ML-GGA-PBEsol gives hexagonal Hg4Zr5 (P6_3/mcm, #193) an electron-phonon resistivity at 300 K of 98 μΩ·cm. ML-r²SCAN predicts that cubic AuNi2Sc (Fm-3m, #225) has an electron-phonon resistivity at 300 K of 11.3 μΩ·cm.